Calculated results with some random noise added

According to approximate HSE06, a Si interstitial beside B at a Si site in Si-I has a binding energy of the +1 complex of 1.08 eV.
According to approximate HSE06, one Al atom in place of a host Ge atom as a nearest neighbour of substitutional B on the Ge site in germanium has a neutral complex dissociation energy of 0.15 eV.
According to approximate HSE06, a nearest-neighbor pair of Sr in place of one Hf atom and a N_O substitution in Hf0.5Zr0.5O2 in hafnia's polar orthorhombic form, with Hf and Zr in alternate (001) planes has a pair binding energy (N_O(+4) + Sr_Hf(-2) → N_O–Sr_Hf(+2)) of 2.46 eV.
At the approximate HSE06 level, the Re_W-V_S pair in bulk 2H-WS2 (remark: the donor level of Re_W is probably too deep) shows a binding energy at E_F = the valence band's top of 0.13 eV.
According to approximate HSE06, the Ga_Si-Hf_Si complex in alpha-quartz SiO2 (P3221) (remark: Ga_Si–Hf_Si(-1) is lower with its parts further apart) has a binding energy for Ga_Si(-1) + Hf_Si(0) → Ga_Si–Hf_Si(-1) of -0.8 eV.
According to approximate HSE06, F on O's site next to a vacancy of Al in α-Al2O3 (remark: F_O–v_Al(+3) can rearrange into a lower defect; the host may rearrange around F_O–v_Al(+3); the host may rearrange around F_O–v_Al(+2)) has a ε(+3/+2) measured down from the conduction band edge of 7.91 eV.
According to approximate r2SCAN, interstitially diffusing Ni in the 0 charge state in C (Fd-3m) (diamond-cubic) has a migration energy (in all three dimensions) of 1.06 eV.
According to approximate HSE06, a single Ga vacancy with Sn occupying one Ga site as its nearest neighbour in beta-Ga2O3 (C2/m) (remark: Sn_Ga–v_Ga can rearrange into a lower defect) has an energy of the 0/-2 transition above the valence band top of 1.73 eV.
According to approximate HSE06, a single C atom replacing O immediately neighbouring C substituting for O in monoclinic ZrO2 (remark: a level of C_O–C_O may be missing) has a (+1/0) level measured from the valence band maximum of 3.81 eV.
According to approximate HSE06, the K_Sn-V_O pair in litharge-type SnO has a binding energy (positive if they attract) (Fermi level at the conduction band's bottom) of 0.02 eV.
At the approximate r2SCAN level, Ge migration by the interstitial mechanism in La2O3 (P-3m1) (hexagonal, charge +4) (remark: The lowest form's or the saddle's largest moves, in the smaller cell and then in HSE06, add up to over 0.8 Å, so HSE06's value is less sure) shows a migration barrier (within the (0 0 1) plane) of 1.42 eV.
At the approximate HSE06 level, fluorine in place of one oxygen atom paired with antimony replacing a tin atom in rutile SnO2 shows a binding energy of the neutral pair of -0.68 eV.